Estimates for ideal, clean interfaces

{"compound": "P4/mmm BaNb4O6(001) on P-43m Cu3TaTe4(100)", "method": "surrogate r²SCAN+rVV10", "remark": "this method failed a lab check: work of separation", "ideal work of separation [J/m^2]": 1}
{"compound": "P6_3/mmc PdTe (10-11)/I4/mmm Pt2Si (101)", "method": "surrogate r²SCAN+rVV10", "ideal work of separation [J/m^2]": 1.92}